Estimates for ideal, clean interfaces

Calculations on the hexagonal YCu5(0001)/A15 Nb3Au(111) interface with ML-r²SCAN+rVV10 yield a work of separation of 3.59 J/m².

With ML-r²SCAN+rVV10, we obtain for the rhombohedral Ba3As2O8(01-12)/tetragonal AlGaAs2(112) [zincblende (110)] interface a work of separation of 1.12 J/m².

Calculations on the cubic LaPd3(110)/half-Heusler NdPdBi(110) interface with ML-r²SCAN+rVV10 (remark: this method failed a lab check: work of separation) yield a work of separation of 2.42 J/m².

Calculations on I4/mmm TaNi2(110) on I4/mmm Sr2TiO4(001) with ML-r²SCAN+rVV10 (remark: this method failed a lab check: work of separation) yield a work of separation of 1.78 J/m².

With ML-r²SCAN+rVV10, we obtain for Pnma ZrPtGe(100) on P213 PtAl(100) a work of separation of 3.49 J/m².

With ML-r²SCAN+rVV10, we obtain for the orthorhombic Ni3B(010)/trigonal Sc2C(0001) interface a work of separation of 4.08 J/m².

Calculations on the tetragonal TiH2(101)/hexagonal CdSe(10-10) interface with ML-r²SCAN+rVV10 (remark: this method failed a lab check: work of separation) yield a work of separation of 0.79 J/m².

Calculations on I41/a HfGeO4(001) on P42/mnm SnO2(100) with ML-r²SCAN+rVV10 yield a work of separation of 0.68 J/m².

With ML-r²SCAN+rVV10, we obtain for Fm-3m TbAs(100) on Fm-3m TmN(100) (remark: this method failed a lab check: work of separation) a work of separation of 1.01 J/m².

With ML-r²SCAN+rVV10, we obtain for the rhombohedral BiI3(01-12)/tetragonal RbAgO(110) interface a work of separation of 0.34 J/m².

With ML-r²SCAN+rVV10, we obtain for R-3m PdCoO2(01-12) on Pm-3m Ni3Ge(111) a work of separation of 2.23 J/m².

Calculations on Pb(111) on Nb2C(01−11) (anti-CdI2 structure) with ML-r²SCAN+rVV10 (remark: this method has passed no lab check, and failed one on pairs that react) yield a work of separation of 1.9 J/m².

With ML-r²SCAN+rVV10, we obtain for the cubic LaZn(111)/monoclinic MgV2O6(001) interface (remark: this method failed a lab check: work of separation) a work of separation of 2.26 J/m².

With ML-r²SCAN+rVV10, we obtain for I41/amd Mo2N(100) on Cmce Ga(100) a work of separation of 2.5 J/m².

Calculations on the hexagonal MgB2(10-10)/α-Mg3Sb2(0001) interface with ML-r²SCAN+rVV10 (remark: this method failed a lab check: work of separation) yield a work of separation of 1.89 J/m².

With ML-r²SCAN+rVV10, we obtain for the hexagonal WN(0001)/L12 Ni3Si(100) interface a work of separation of 6.38 J/m².

Calculations on the tetragonal NbTe4(110)/orthorhombic Nb2B3(010) interface with ML-r²SCAN+rVV10 yield a work of separation of 2.44 J/m².

Calculations on the cubic Mo3Si(110)/antiperovskite Ti3AlN(100) interface with ML-r²SCAN+rVV10 yield a work of separation of 3.82 J/m².

Calculations on Pbca HfO2(010) on R-3m NaN3(01-12) with ML-r²SCAN+rVV10 yield a work of separation of 0.96 J/m².

Calculations on the orthorhombic ScSi(010)/orthorhombic SrSn(010) interface with ML-r²SCAN+rVV10 yield a work of separation of 0.92 J/m².

Calculations on the tetragonal Fe2B(101)/hexagonal LaSeF(10-10) interface with ML-r²SCAN+rVV10 (remark: this method failed a lab check: work of separation) yield a work of separation of 0.75 J/m².

With ML-r²SCAN+rVV10, we obtain for the antifluorite K2Te(111)/orthorhombic Si2N2O(010) interface a work of separation of 1.02 J/m².

Calculations on the cubic LuS(100)/hexagonal Pt2Ge(11-21) interface with ML-r²SCAN+rVV10 yield a work of separation of 2.8 J/m².

Calculations on Imm2 Cu2GeTe3(101) on P63/mmc Li3P(0001) with ML-r²SCAN+rVV10 (remark: this method failed a lab check: work of separation) yield a work of separation of 1.23 J/m².

Calculations on the C15 YNi2(111)/SiO2(101) (I-42d) interface with ML-r²SCAN+rVV10 (remark: this method failed a lab check: work of separation) yield a work of separation of 3.3 J/m².

Calculations on Fd-3m ZrW2(110) on Pnma YFeO3(100) with ML-r²SCAN+rVV10 (remark: this method failed a lab check: work of separation) yield a work of separation of 3.33 J/m².

With ML-r²SCAN+rVV10, we obtain for P-6m2 TaN(10-10) on Fd-3m C(100) (remark: this method failed a lab check: work of separation) a work of separation of 2.99 J/m².

Calculations on the cubic CoSi(111)/hexagonal GaN(0001)A interface with ML-r²SCAN+rVV10 (remark: this method failed a lab check: work of separation) yield a work of separation of 4.27 J/m².

Calculations on the orthorhombic Sr3GeO(100)/cubic BeS(110) interface with ML-r²SCAN+rVV10 yield a work of separation of 0.67 J/m².

Calculations on the orthorhombic ZrPtGe(001)/trigonal HfTe2(0001) interface with ML-r²SCAN+rVV10 yield a work of separation of 1.06 J/m².

Calculations on I-43d Th3P4(110) on R-3m KDyS2(10-14) with ML-r²SCAN+rVV10 yield a work of separation of 0.82 J/m².

With ML-r²SCAN+rVV10, we obtain for the orthorhombic SrNb6O16(010)/cubic LiBr(100) interface a work of separation of 0.54 J/m².